Machine-learning estimates, not calculations

4H-SiC, nearest-neighbour configuration of one H atom in place of a host Si atom and the Cl_C substitutional defect by surrogate HSE06 (remark: shallow levels aren't counted) => energy of the -1/-2 transition below the conduction band bottom 0.11 eV
quartz-type GeO2, I substituting for O paired with Nb at a site normally held by Ge at nearest-neighbour distance by surrogate HSE06 => binding energy (positive if they attract) (I_O(0) + Nb_Ge(0) + e⁻ → I_O–Nb_Ge(-1)) 0.92 eV
bixbyite In2O3, Li on In's site next to interstitial F by estimated HSE06 => binding energy of the complex formed via Li_In(-1) + F_i(-1) → Li_In–F_i(-2) 0.4 eV
HfSiO4 (space group I41/amd), interstitial Mo diffusion, zircon-type, charge +3 by ML-predicted r2SCAN => migration barrier 1.26 eV
ZnSe (space group F-43m), interstitially diffusing Br carrying total charge +1, zinc-blende by surrogate r2SCAN => hopping barrier for long-range diffusion 0.73 eV
monoclinic HfO2, Nb on Hf's site next to interstitial Li by estimated HSE06 => fixed-charge binding energy for Nb_Hf(-1) + Li_i(0) → Nb_Hf–Li_i(-1) 0.37 eV
zinc-blende SiGe, complex of K on the Si site and Sb on the Si site, an ordered alloy by estimated HSE06 => binding energy of the pair in charge state -2 0.65 eV
zinc-blende InP, 1NN complex of interstitial O with a single C interstitial by surrogate HSE06 (remark: shallow levels aren't counted) => +2/+1 ionization level above the VBM 0.66 eV
orthorhombic Si2N2O, complex of antimony replacing a silicon atom and a K_i interstitial by surrogate HSE06 => binding energy (positive if they attract) (between neutral defects) 3.95 eV
wurtzite GaN (space group P63mc), Ca-on-Ga substitution as a nearest neighbour of W on the Ga sublattice by surrogate HSE06 => binding energy (positive if they attract) (Ca_Ga(-1) + W_Ga(+2) → Ca_Ga–W_Ga(+1)) 1.15 eV
AlN, -2 state of C_N with a neighbouring V_N, wurtzite by ML-predicted r2SCAN => long-range migration barrier 4.47 eV
beta-Ga2O3 (space group C2/m), first-neighbour pair formed by the Ga interstitial and Se substituting for O by estimated HSE06 (remark: shallow levels aren't counted) => ε(+3/+1) referenced to the valence band edge 3.58 eV